Estimated by a model fitted to DFT

Within estimated r2SCAN+rVV10, Fd-3m C(111) on R-3 MgTiO3(0001) is found to have a W_sep of 0.1 J m⁻².